Output of a DFT surrogate for known or invented materials (not simulated directly).

At the ML-r²SCAN+rVV10 level, monoclinic Ba₂CaSb₂ (No. 14) shows a shear modulus of 12 GPa.
According to ML-r2SCAN, La2NiRh4Sb3 (P-4m2) has a shear modulus of 35 GPa.
At the ML-r2SCAN level, monoclinic KZnBr₃·2H₂O (No. 14) shows a shear modulus of 6 GPa.
According to ML-r²SCAN+rVV10, hexagonal YAl₄Bi₃O₁₂ (No. 182) has a shear modulus of 86 GPa.
At the ML-r²SCAN+rVV10 level, triclinic C₁₁H₆AgBrO₄ (No. 2) shows a shear modulus of 7 GPa.
At the ML-r²SCAN+U level, BeFeSiO4 (P-1) shows a shear modulus of 65 GPa.
At the ML-r2SCAN level, hexagonal Zr₅V₃S (No. 193) shows a shear modulus of 45 GPa.
According to ML-r2SCAN, orthorhombic NdHf₄N₆ (No. 63) has a shear modulus of 139 GPa.
According to ML-r²SCAN+rVV10, rhombohedral Sb₅Se₆ (No. 166) has a shear modulus of 14 GPa.
According to ML-r2SCAN, orthorhombic LaCoTi₂N₄ (No. 63) has a shear modulus of 115 GPa.
At the ML-r2SCAN level, triclinic Nd₃YBi₄O₁₂ (No. 2) shows a shear modulus of 37 GPa.
At the ML-r2SCAN level, rhombohedral MgAg₆Ga₈ (No. 148) shows a shear modulus of 21 GPa.